Estimates for ideal, clean interfaces

| Formula | Functional | Remark | W_sep [J m⁻²] |
|---|---|---|---|
| CuAl₂ (101) [I4/mcm] on top of W₅Si₃ (100) [I4/mcm] | surrogate r2SCAN+rVV10 | - | 3.19 |
| I4/mmm In(101) on P4/nmm AgLaOS(001) | surrogate r2SCAN+rVV10 | this method failed a lab check: work of separation | 1.45 |
| Gd₂BiO₂ (001) [I4/mmm] on top of Ba₃P₄ (010) [Fdd2] | surrogate r2SCAN+rVV10 | this method failed a lab check: work of separation | 1.57 |
| MoP (101̄1) [P6̄m2] on top of Cu (100) [Fm3̄m] | surrogate r2SCAN+rVV10 | - | 3.3 |
| Pm-3m TbHg(100) on I-42d MgGeP2(001) | surrogate r2SCAN+rVV10 | this method failed a lab check: work of separation | 2.94 |
| Rb₂SnCl₆ (100) [Fm3̄m] on top of ScBO₃ (101̄4) [R3̄c] | surrogate r2SCAN+rVV10 | - | 0.25 |
| I4/mcm Cr5B3(112) on P63/mmc Hf(10-11) | surrogate r2SCAN+rVV10 | - | 5.04 |
| Rh (111) on TiSi₂ (010) (C49 type) | surrogate r2SCAN+rVV10 | this method has passed no lab check, and failed one on pairs that react | 4.88 |
| HfS₂ (0001) [P3̄m1] on top of BaHfN₂ (001) [P4/nmm] | surrogate r2SCAN+rVV10 | - | 0.74 |
| R-3m PdCoO2(0001) on P6/mmm CoSn(20-21) | surrogate r2SCAN+rVV10 | - | 4.02 |
| Ni₃Sn₄ (201̄) [C2/m] on top of Sn (101) [I4₁/amd] | surrogate r2SCAN+rVV10 | - | 1.94 |
| YZn (100) [Pm3̄m] on top of ThTe (111) [Pm3̄m] | surrogate r2SCAN+rVV10 | - | 2.15 |